Estimated by a model fitted to DFT

{"formula": "BaSnO3(100) (Pm-3m) covered by ThRh3(111) (Pm-3m)", "xc": "estimated r2SCAN+rVV10", "remark": "this method failed a lab check: work of separation", "W_sep [J/m²]": 2.3}
{"formula": "Ag(001) coating on V-ended V3Si(111)", "xc": "estimated r2SCAN+rVV10", "remark": "this method has passed no lab check, and failed one on pairs that react", "W_sep [J/m²]": 2.66}
{"formula": "ErMg(110) (Pm-3m) covered by YSi2(10-10) (P6/mmm)", "xc": "estimated r2SCAN+rVV10", "W_sep [J/m²]": 2.41}
{"formula": "TiTc(111) (Pm-3m) covered by W(100) (Im-3m)", "xc": "estimated r2SCAN+rVV10", "W_sep [J/m²]": 6.35}